Surrogate-model predictions

NbSe2(0001) (P63/mmc) on PbZrO3(011) (Pbam)
functional: ML-predicted r2SCAN+rVV10
remark: this method failed a lab check: work of separation
work of separation: 0.35 J/m²

Ta2B(101) (I4/mcm) on Ni2Ge(100) (Pnma)
functional: ML-predicted r2SCAN+rVV10
work of separation: 4.66 J/m²

LaSe(100) (Fm-3m) on InAs(100) (F-43m)
functional: ML-predicted r2SCAN+rVV10
remark: this method failed a lab check: work of separation
work of separation: 1.37 J/m²

CoSn(10-10) (P6/mmm) on CuSe2(001) (Pnnm)
functional: ML-predicted r2SCAN+rVV10
work of separation: 1.88 J/m²